About these data: all values are estimated by a machine-learned model of the named method and are neither calculated nor measured. Some random noise has been added.

The value we adopt for the surrogate hybrid DFT (HSE06) binding energy of the complex (neutral defects, > 0 is attractive) of the Se(F)-Li(Ca) associate in cubic Ca1 F2 (Fm-3m, cubic) is 3.18 eV.
The predicted neutral-pair binding energy (positive when the pair is more stable than its separate neutral parts) for an adsorbed O atom adjacent to Pt substituting for Mo in MoSe2 monolayer, using surrogate hybrid DFT (HSE06), is 1.4 eV.
We consider a vacancy of Si next to N on Ge's site in zinc-blende SiGe (F-43m, an ordered alloy), for which the surrogate hybrid DFT (HSE06) binding energy Eb for neutral pair from neutral constituents (positive means attraction) is about 2.0 eV.
In the surrogate DFT (r2SCAN) description of Ga at a site normally held by Si at an interface site in the amorphous Ga0.9Al0.1O1.5/Si (100) stack (remark: an idealized interface; a learned potential made the glass), the best-site segregation energy (interface minus semiconductor interior) is about -0.1 eV.
Our surrogate hybrid DFT (HSE06) estimate of the binding energy (positive if they attract) (between neutral defects) for substitutional Au neighboring substitutional Ni (AuGe–NiGe) in germanium is about 0.57 eV.
Surrogate DFT (r2SCAN) | the W (110)/TiN (110) stack with H at 0.50 monolayer coverage between the layers (remark: not checked against measurements) | relaxed film-substrate work of separation | 2.5 J/m2
